Neural-network predictions for materials that may not exist (not calculations).

Within ML-DFT (r2SCAN), YCoGa₂ intermetallic in Cmcm, no. 63 is found to have a transverse sound speed of 2.46 km/s.